| Crystal | Method | Remark | Work of separation [J/m²] |
|---|---|---|---|
| PbS (110) grown on VFeSb (110) | ML-r2SCAN+rVV10 | this method failed a lab check | 2.01 |